Surrogate-model predictions

{"compound": "Zn(0001) on LiNbO3(11−20) (lithium niobate structure)", "method": "estimated r2SCAN+rVV10", "remark": "this method failed a lab check: a work of adhesion's change between two substrates", "work of separation [J/m²]": 0.5}
{"compound": "P63/mmc Hf(10-10) on I41/amd Sn(110)", "method": "estimated r2SCAN+rVV10", "work of separation [J/m²]": 2.8}